Task: estimate the ML-r2SCAN meta-GGA result for a (001)-oriented Be8Zn3RhS12 surface in P1.
Answer: γ_surf 0.74 J/m2

Task: estimate the ML-r2SCAN+rVV10 result for AlSCl5 in P2_1/c.
Answer: average electron effective mass 10.1 m₀

Task: estimate the ML-r2SCAN+rVV10 result for Mg3ZnCdHg2Se8 in C2/c.
Answer: average electron effective mass 0.247 m₀

Task: estimate the ML-r2SCAN+rVV10 result for SbKr3F11 in P-43m.
Answer: formation energy -1.08 eV per atom